Estimates, from a fitted model

compound | ML-estimated bulk modulus [GPa]
Te3NiO 49
Y4Si3 79
Sr2CaSi2O7 100
Mg2.55Cd0.45Sb1.4925Bi0.4975Te0.01 42
KSr4(BP2)3 37
HAuO2 54
Nb1.25Ta3.75Ga0.53Sn3 160
Cr2CdIn2S7 90
MnAs2O7 70
Al0.8Co6.32Ru0.704Ir0.176 190
NbMoN 300
Fe6S7 59
BaLi3.08Ge9.92 50
cubic Mg2CoH6 (space group #225) 72
Nb2NiN 240
LuCo7 150
Li0.09TaTl0.21S2 74
MoSi2Pd 190
Na2NO4 28
Ba0.96Gd0.04Al9Fe2 77
Sr2CaCu2(FeO4)2 120
Na4AuO5 50
Sr(HO)2 32
SiO 39
TiOF 130
Lu2Ru2O7 210
H2Ge3O7 90
Ba2.4Sr0.6MoNbO8.5 73
monoclinic YGdO3 (space group #12) 140
V0.5Cr0.5 180
SmN5O14 22
GdOs2.4Pd0.6B0.44 210